Surrogate-model predictions

Compound	Space group	Case	Theory	Binding energy (positive if they attract) (between neutral defects) [eV]
monoclinic HfO2	P2_1/c, #14	barium–boron defect pair (BaHf–BHf)	ML-estimated DFT-HSE06	2.32